Surrogate-model predictions

titanium (10-10)/cobalt aluminide (110) was studied in ML-estimated r2SCAN+rVV10, where its work of separation W_sep equals 4.55 J m-2.